ML-r2SCAN predicts that amorphous Zr69Sb24Hf7 oxide (remark: a learned potential made the glass) has a static dielectric constant of 20.2.
ML-r2SCAN predicts that amorphous Zr39Ti33P17Si11 oxide (remark: a learned potential made the glass) has a static dielectric constant of 16.0.
ML-r2SCAN gives amorphous Si69Cu20Mg11 oxide (remark: a learned potential made the glass) a static dielectric constant of 5.44.
ML-r2SCAN gives amorphous 20.3Al₂O₃·39.2GeO₂·14.9Ga₂O₃·25.7SnO₂ (remark: a learned potential made the glass) a static dielectric constant of 10.2.
ML-r2SCAN gives amorphous 50.5Al₂O₃·29.7Nb₂O₅·19.8SiO₂ (remark: a learned potential made the glass) a static dielectric constant of 11.5.
ML-r2SCAN gives a-Hf₀.₄₈Al₀.₂₄Zr₀.₂₃Y₀.₀₅O₀.₅₇₁N₀.₈₅₆ (remark: a learned potential made the glass) a static dielectric constant of 22.9.
ML-r2SCAN gives a-Si₀.₈₈W₀.₁₂O₀.₉₇₃N₀.₇₆₅ (remark: a learned potential made the glass) a static dielectric constant of 6.89.
ML-r2SCAN gives a-Si₀.₈Mg₀.₂O₀.₄₉₁N₀.₈₇₃ (remark: a learned potential made the glass) a static dielectric constant of 8.3.
ML-r2SCAN gives a-Zr₉₀O₁₀ (mass density 2.335 g cm⁻³) (remark: a learned potential made the glass) a static dielectric constant of 17.3.
ML-r2SCAN gives a-Nb₈Sb₂₃Se₆₉ (remark: a learned potential made the glass) a static dielectric constant of 22.3.
ML-r2SCAN gives a-As₁₉Te₂₈Se₅₃ (remark: a learned potential made the glass) a static dielectric constant of 17.3.
ML-r2SCAN gives amorphous 87SnO₂·7.3In₂O₃·5.6Al₂O₃ (remark: a learned potential made the glass) a static dielectric constant of 14.4.
ML-r2SCAN predicts that a-Al₃₃As₆₇ (remark: a learned potential made the glass) has a static dielectric constant of 13.1.
ML-r2SCAN predicts that amorphous 49.3In₂O₃·25.4ZnO·25.4SnO₂ (remark: a learned potential made the glass) has a static dielectric constant of 15.7.
ML-r2SCAN gives amorphous Zr79Sr21 oxide (remark: a learned potential made the glass) a static dielectric constant of 20.7.
ML-r2SCAN predicts that a-In₂₉Si₁₈Te₅₃ (remark: a learned potential made the glass) has a static dielectric constant of 18.8.
ML-r2SCAN predicts that amorphous 43.2In₂O₃·48.5MgO·8.3Al₂O₃ (remark: a learned potential made the glass) has a static dielectric constant of 13.5.
ML-r2SCAN gives a-Ga₄₇S₅₃ (remark: a learned potential made the glass) a static dielectric constant of 11.7.
ML-r2SCAN predicts that amorphous In5Se63Te32 (remark: a learned potential made the glass) has a static dielectric constant of 20.4.
ML-r2SCAN predicts that amorphous 50HfO₂·38.9TiO₂·11.1Lu₂O₃ (remark: a learned potential made the glass) has a static dielectric constant of 20.8.
ML-r2SCAN gives amorphous 49.3La₂O₃·50.7SrO (remark: a learned potential made the glass) a static dielectric constant of 21.2.
ML-r2SCAN predicts that amorphous 44.4In₂O₃·49.6ZnO·6Y₂O₃ (remark: a learned potential made the glass) has a static dielectric constant of 15.5.
ML-r2SCAN gives amorphous Mg51Ga27Hf22 oxide (remark: a learned potential made the glass) a static dielectric constant of 13.0.
ML-r2SCAN gives amorphous Si84Ba16 oxynitride with 14% N (remark: a learned potential made the glass) a static dielectric constant of 6.57.
ML-r2SCAN gives amorphous Ge17In13Sb9Se61 (remark: a learned potential made the glass) a static dielectric constant of 16.1.
ML-r2SCAN gives amorphous 46.7SiO₂·19.8Al₂O₃·33.5ZrO₂ (remark: a learned potential made the glass) a static dielectric constant of 9.0.
ML-r2SCAN gives amorphous 52.4ZnO·22In₂O₃·25.6ZrO₂ (remark: a learned potential made the glass) a static dielectric constant of 17.1.
ML-r2SCAN gives amorphous 47.1B₂O₃·52.9GeO₂ (remark: a learned potential made the glass) a static dielectric constant of 4.28.
ML-r2SCAN gives a-Zr₀.₆₇Ti₀.₂₈Al₀.₀₅O₁.₄₈₆N₀.₃₂₆ (remark: a learned potential made the glass) a static dielectric constant of 26.8.
ML-r2SCAN predicts that amorphous Sn59Si26Ga10Zn5 oxide (remark: a learned potential made the glass) has a static dielectric constant of 11.1.
ML-r2SCAN predicts that amorphous Hf57Ga32Ge11 oxide (remark: a learned potential made the glass) has a static dielectric constant of 15.2.
ML-r2SCAN gives a-Ga₆Sb₃₆Se₅₈ (remark: a learned potential made the glass) a static dielectric constant of 26.5.